crystal; symmetry; method; λ_dip (reflectance) [nm]
Ti4Ir5Cd; P4/mmm; ML-r2SCAN; 591
thulium monoarsenide; Pm-3m; ML-r2SCAN+rVV10; 638
Ag4GeBi3Te8; P2/m; ML-r2SCAN+rVV10; 536
Ba2PbYO4; R3m; ML-r2SCAN; 497
Sr6Ga4Sn2Pt3; P3m1; ML-r2SCAN; 454
GaNiIr; Imma; ML-r2SCAN; 527
Sr2FeGe; R3m; ML-r2SCAN+rVV10; 543
V2CoPt6; Fmmm; ML-r2SCAN; 541